Values estimated by a neural network

Compound, Theory, Work function of the film minus that of the substrate [eV]
"hexagonal NiSb (101̄1)/tetragonal Ni₃P (100) interface, fit 2", ML-r2SCAN+rVV10, -0.32
"cubic ScSe (100)/Fe2P-type Pd₂Si (0001) interface, fit 4", ML-r2SCAN+rVV10, -1.51
body-centered cubic K (110)/Fe2P-type Pd₂Si (101̄0) interface, ML-r2SCAN+rVV10, -2.29
face-centered cubic Au (111)/trigonal ZrTe₂ (0001) interface, ML-r2SCAN+rVV10, 0.25
I4/mcm Zr2Si(001) on Pnma PtSi(101), ML-r2SCAN+rVV10, -0.94
hexagonal Mg (101̄1)/cubic ScB₁₂ (110) interface, ML-r2SCAN+rVV10, -1.37
hexagonal MoN (112̄0)/orthorhombic PdGe (011) interface, ML-r2SCAN+rVV10, -0.67
trigonal Ta₂C (0001)/Mn5Si3-type Ti₅Si₃ (101̄0) interface, ML-r2SCAN+rVV10, 1.03
ζ-Fe2N-type W₂C (111)/hexagonal MoP (101̄1) interface, ML-r2SCAN+rVV10, 0.01
P-6m2 MoC(10-10) on P-6m2 TaN(10-10), ML-r2SCAN+rVV10, -0.05
Cmcm TaB(010) on P6/mmm AlB2(0001), ML-r2SCAN+rVV10, -1.41
tetragonal Ni₂B (110)/CuAu-I-type MnPt (110) interface, ML-r2SCAN+rVV10, 0.29
P63/mmc Mg(0001) on Pm-3m TiRu(110), ML-r2SCAN+rVV10, -0.75
TiSi₂ (010) [Cmcm]/full-Heusler Co₂MnSn (100) interface, ML-r2SCAN+rVV10, 0.45
"Pm-3m FeNi3(111) on Fd-3m YNi2(100), fit 4", ML-r2SCAN+rVV10, 1.15
ζ-Fe2N-type W₂C (010)/Mn5Si3-type Ti₅Si₃ (101̄0) interface, ML-r2SCAN+rVV10, 0.95